Estimated by a model fitted to DFT

Ni migration by the interstitial mechanism in InP (F-43m) (zinc-blende, charge +1) was studied in ML-estimated hybrid DFT (HSE06), where its migration barrier equals 0.56 eV. Within ML-estimated DFT (r2SCAN), W hopping between interstitial positions in β-Ga2O3 (q = +2) is found to have a migration barrier of 1.2 eV. Within surrogate DFT (r2SCAN), S hopping between interstitial positions in zinc selenide ZnSe (q = -2) is found to have a migration barrier of 1.16 eV. Within ML-estimated hybrid DFT (HSE06), V_Al-mediated W_Al diffusion in aluminum arsenide AlAs (q = 0) is found to have a migration barrier of 2.39 eV. Within ML-predicted DFT (r2SCAN), W hopping between interstitial positions in monoclinic ZrO2 (q = 0) is found to have a migration barrier of 2.74 eV. Within ML-estimated DFT (r2SCAN), Nb hopping between interstitial positions in hexagonal BN (q = +2) is found to have a migration barrier of 0.68 eV. Within ML-hybrid DFT (HSE06), V_C-mediated Co_C diffusion in 4H-SiC (q = 0) is found to have a migration barrier of 4.18 eV. Ti hopping between interstitial positions in tetragonal SnO (q = +4) was studied in surrogate DFT (r2SCAN), where its migration barrier equals 1.15 eV. Y migration by the vacancy mechanism in NiSi (Pnma) (orthorhombic, on Si's site, paired with a vacancy of Si) was studied in surrogate DFT (r2SCAN), where its migration barrier equals 1.93 eV. V_P-mediated C_P diffusion in gallium phosphide GaP (q = +2) was studied in estimated hybrid DFT (HSE06), where its migration barrier equals 2.47 eV. Within estimated hybrid DFT (HSE06), Ti hopping between interstitial positions in magnesium oxide MgO (q = +3) is found to have a migration barrier of 1.77 eV.